{"formula": "amorphous aluminum scandium zirconium oxynitride (Al0.65Sc0.28Zr0.07O0.8N0.49)", "xc": "ML-r2SCAN+rVV10", "remark": "a learned potential made the glass", "formation energy [eV atom⁻¹]": -2.63}
{"formula": "amorphous Sb0.45Se0.38Ge0.17", "xc": "ML-r2SCAN+rVV10", "remark": "a learned potential made the glass", "formation energy [eV atom⁻¹]": -0.05}
{"formula": "amorphous Se0.56Ga0.19Ca0.18As0.07", "xc": "ML-r2SCAN+rVV10", "remark": "a learned potential made the glass", "formation energy [eV atom⁻¹]": -0.84}
{"formula": "amorphous Sn19Se51Ta30", "xc": "ML-r2SCAN+rVV10", "remark": "a learned potential made the glass", "formation energy [eV atom⁻¹]": -0.59}
{"formula": "amorphous Bi0.65Ge0.35O1.68", "xc": "ML-r2SCAN+rVV10", "remark": "a learned potential made the glass", "formation energy [eV atom⁻¹]": -1.49}
{"formula": "amorphous Hf0.58Al0.22Nb0.2O1.99", "xc": "ML-r2SCAN+rVV10", "remark": "a learned potential made the glass", "formation energy [eV atom⁻¹]": -3.44}
{"formula": "amorphous Te0.47Se0.31Ge0.22", "xc": "ML-r2SCAN+rVV10", "remark": "a learned potential made the glass", "formation energy [eV atom⁻¹]": -0.03}
{"formula": "amorphous Se0.52Ge0.24Te0.24", "xc": "ML-r2SCAN+rVV10", "remark": "a learned potential made the glass", "formation energy [eV atom⁻¹]": -0.10}
{"formula": "amorphous Ge80H9Al11 at 2.346 g/cm³", "xc": "ML-r2SCAN+rVV10", "remark": "a learned potential made the glass", "formation energy [eV atom⁻¹]": 0.23}
{"formula": "amorphous Pb0.64Bi0.36O1.18", "xc": "ML-r2SCAN+rVV10", "remark": "a learned potential made the glass", "formation energy [eV atom⁻¹]": -1.22}
{"formula": "amorphous W0.65B0.2Ta0.15", "xc": "ML-r²SCAN", "remark": "a learned potential made the glass", "formation energy [eV atom⁻¹]": 0.13}
{"formula": "amorphous Nb0.64N0.19H0.17 (mass density 2.060 g cm⁻³)", "xc": "ML-r2SCAN+rVV10", "remark": "a learned potential made the glass", "formation energy [eV atom⁻¹]": -0.41}
{"formula": "amorphous Ni0.72Si0.17Zr0.11 (mass density 2.115 g cm⁻³)", "xc": "ML-r2SCAN+rVV10", "remark": "a learned potential made the glass", "formation energy [eV atom⁻¹]": -0.28}
{"formula": "amorphous In34Se39Te27", "xc": "ML-r2SCAN+rVV10", "remark": "a learned potential made the glass", "formation energy [eV atom⁻¹]": -0.40}
{"formula": "amorphous Fe0.68Te0.15Si0.1Co0.07", "xc": "ML-r²SCAN", "remark": "a learned potential made the glass", "formation energy [eV atom⁻¹]": 0.06}
{"formula": "amorphous H0.5N0.2Si0.15Zr0.15 (mass density 2.368 g cm⁻³)", "xc": "ML-r2SCAN+rVV10", "remark": "a learned potential made the glass", "formation energy [eV atom⁻¹]": -0.54}